Estimates for ideal, clean interfaces

a film of Pd<sub>4</sub>S(001) [P-42<sub>1</sub>c] on ZrO<sub>2</sub>(100) [Pca2<sub>1</sub>] was studied in surrogate r²SCAN+rVV10 (remark: this method failed a lab check: work of separation), where its ideal work of separation (W<sub>sep</sub>) equals 1.43 J m⁻². Within surrogate r²SCAN+rVV10, Hf(0001)/V-terminated SrVO<sub>3</sub>(001) (remark: this method has passed no lab check, and failed one on pairs that react) is found to have a separation work of 3.56 J m⁻².